Predictions of a model fitted to DFT for possibly hypothetical materials:

Task: estimate the ML-r²SCAN, quasi-harmonic to first order result for Zn3Ag (space group Pnma, no. 62).
Answer: mean linear thermal expansion at 300 K by r2SCAN 23.9 10⁻⁶/K